Neural-network predictions for possibly hypothetical materials:

[ML-r2SCAN+rVV10 with HSE06 band edges] ScPt₃ (110) deposited on ZnTe (110) (remark: this method failed a lab check): barrier height Φ_Bn = 1.2 eV
[ML-HSE06 on a learned potential's paths] CaGeO3 (P212121), Ca migration by the vacancy mechanism, charge: 2, path: the easiest: migration barrier = 1.2 eV
[ML-r2SCAN+rVV10] Gd₄N₂Te₃ (Pnma), (001)-oriented surface, from the bulk band edges: valence band maximum below the vacuum level = 4.9 eV
[ML-r²SCAN] Rb₃Co₂SbO₆ (C2/m): enthalpy of formation = -1.5 eV per atom